Machine-learning estimates, not calculations

ML-predicted HSE06 predicts that a La atom occupying an In site paired with a Zn atom occupying a Ga site in CuAu-type InGaAs2 (an ordered alloy) has a fixed-charge binding energy for La_In(0) + Zn_Ga(-1) + h⁺ → La_In–Zn_Ga(0) of 0.06 eV.

ML-HSE06 gives interstitial K next to interstitial N in theta-Al2O3 a reaction energy gain for K_i(+1) + N_i(+1) → K_i–N_i(+2) of -0.34 eV.

ML-predicted HSE06 gives Si at an interstitial site and Cr at an interstitial site side by side in diamond cubic Si (space group Fd-3m) a binding energy of the pair in charge state +1 of 1.56 eV.

ML-predicted HSE06 gives one Na atom in place of a host Ga atom with Al substituting for Ga as its nearest neighbour in β-Ga2O3 a charge-conserving binding energy for Al_Ga(0) + Na_Ga(+1) → Al_Ga–Na_Ga(+1) of 0.15 eV.

ML-estimated HSE06 gives a Zn atom occupying a Ga site beside Ba substituting for Zn in crystalline InGaZnO4, with Ga and Zn ordered in rows a stabilization energy of the pair in Ba_Zn(+1) + Zn_Ga(0) → Ba_Zn–Zn_Ga(+1) of 0.43 eV.

estimated HSE06 gives substitutional C on the O site paired with the Sb_Si substitutional defect at nearest-neighbour distance in α-quartz SiO2 (space group P3221) an energy lowering upon pairing, C_O(-2) + Sb_Si(-1) → C_O–Sb_Si(-3) of -0.38 eV.

surrogate HSE06 predicts that a nearest-neighbor pair of a Ni_i interstitial and Ca substituting for Hf in monoclinic HfO2 has a binding energy (positive if they attract) (Ca_Hf(0) + Ni_i(+2) → Ca_Hf–Ni_i(+2)) of 1.02 eV.

ML-HSE06 gives one N atom in place of a host Si atom in the first coordination shell of As at a site normally held by Si in 4H-SiC (space group P63mc) a binding energy (positive if they attract) (As_Si(+1) + N_Si(0) → As_Si–N_Si(+1)) of 0.25 eV.

surrogate HSE06 gives the Li_i-N_i pair in wurtzite GaN (space group P63mc) a Fermi-level-dependent binding energy at the conduction band's bottom of 1.4 eV.

estimated HSE06 gives a complex of substitutional rhenium on the tungsten sublattice and tin in place of one tungsten atom in bulk 2H-WS2 a binding energy for Re_W(+1) + Sn_W(-2) → Re_W–Sn_W(-1) of 0.96 eV.

ML-estimated HSE06 predicts that the first-neighbour pair formed by the W_Zr substitutional defect and the Zn-on-Zr substitution in monoclinic ZrO2 has a complex binding energy for total charge +2 of 0.41 eV.

ML-estimated HSE06 gives a nearest-neighbor pair of a chlorine atom at an interstitial site and lanthanum at a tin site in rutile SnO2 (space group P42/mnm) a neutral complex dissociation energy of 3.03 eV.

surrogate HSE06 predicts that a complex of the H_i defect and Cu at a site normally held by Hf at nearest-neighbour separation in HfZrO4 (space group Pc) (an ordered alloy) has a complex binding energy, Cu_Hf(-3) + H_i(-1) → Cu_Hf–H_i(-4) of 0.1 eV.

ML-estimated HSE06 gives Be on Sn's site next to Cl on O's site in alpha-SnO (space group P4/nmm) a neutral-state association energy of 0.89 eV.

surrogate HSE06 predicts that Ti on Ga's site next to Y on Ga's site in ZB GaAs has a binding energy when E_F lies at mid-gap of 0.1 eV.

ML-HSE06 gives Ba replacing a La atom next to O substituting for Al in rhombohedral LaAlO3 (space group R-3c) a binding energy (positive if they attract) (Ba_La(-1) + O_Al(+2) → Ba_La–O_Al(+1)) of 0.71 eV.